| Crystal | Symmetry | Case | Method | Remark | Result |
|---|---|---|---|---|---|
| Cd3Sr/Al2O3 | - | - | ML-r2SCAN | a learned potential made the glass; this method failed a lab check | effective work function (EWF) 3.37 eV |
| ordered BeGeAs1.5P0.5 | C2, monoclinic | vacant P site | ML-r2SCAN with HSE06 band edges | further charges may be stable | transition level ε(0/−) measured from the VBM 0.75 eV |
| Ba2NiTiO6 | R3m, rhombohedral | - | ML-r2SCAN | - | electronic part of the relative permittivity (ε_el) 6.63 |
| WGaSiZnOx glass (W:Ga:Si:Zn = 30:28:27:15) | - | - | ML-r2SCAN | a learned potential made the glass | ε(0) 7.6 |
| InAs/Al0.8125Ga0.1875As0.4375Sb0.5625 on GaSb(001) | - | - | ML-HSE06 + spin-orbit coupling | this method failed a lab check | conduction band offset E_c(Al0.8125Ga0.1875As0.4375Sb0.5625) − E_c(InAs) 1.14 eV |
| SiTaTiOx glass (Si:Ta:Ti = 74:20:6) | - | - | ML-r2SCAN | a learned potential made the glass | energy of formation -2.93 eV per atom |
| Fd-3m Si(111) on R-3m KHoS2(10-14) | - | - | ML-r2SCAN+rVV10 | this method failed a lab check | interface separation energy 1.06 J/m^2 |
| Hf3Si5(001) slab | I41/amd, tetragonal | - | ML-r2SCAN | - | DFT-r2SCAN adsorption energy of atomic hydrogen -0.21 eV |
| Ir3Pb/Al2O3, interfacial oxygen 4.5 nm⁻² | - | - | ML-r2SCAN | a learned potential made the glass | unrelaxed W_ad 1.54 J/m^2 |
| Ga3Al5O12 | R-3m | - | ML-r2SCAN | - | estimated energy band gap 4.40 eV |
| ZrAlGa(10-10) slab | P63/mmc, hexagonal | - | ML-r2SCAN | - | specific surface energy 1.59 J/m^2 |
| Mg4HgTe2Se3 | Pca21 | - | ML-HSE06 | - | estimated energy band gap 2.15 eV |
| Sr4ZnN | C2/m | (20-1) surface | ML-r2SCAN | - | work function φ 2.93 eV |
| Ag2HgBr4(011) slab | P2/m, monoclinic | - | ML-r2SCAN+rVV10 | - | specific surface energy 0.22 J/m^2 |
| Ta8CNO2 | R-3m | - | ML-r2SCAN | - | formation energy from the elements -1.05 eV per atom |
| Pd(001) on a SrHfO3(001) substrate | - | - | ML-r2SCAN+rVV10 with HSE06 band edges | - | n-type barrier height 2.69 eV |